Neural-network predictions for materials that may not exist

We ran ML-DFT-r2SCAN on Li2Nb2SeS3 [P3m1] and found that its effective mass of holes is 0.68 m_e.